Estimates for ideal, clean interfaces

compound, method, remark, result
AgMg(110)/B-terminated ScB2(11−21) (aluminium diboride structure), ML-r²SCAN+rVV10, "this method has passed no lab check, and failed one on pairs that react", work of separation (WoS) 2.45 J/m²
Cu(110) [Fm-3m]/CoAl(110) [Pm-3m], ML-r²SCAN+rVV10, -, work of interfacial separation 3.5 J/m²
NbB2(0001) [P6/mmm]/Pt2Si(101) [I4/mmm], ML-r²SCAN+rVV10, -, work of interfacial separation 4.28 J/m²
I4/mmm Mn3Ga(001) on Fm-3m Al(110), ML-r²SCAN+rVV10, -, work of interfacial separation 3.27 J/m²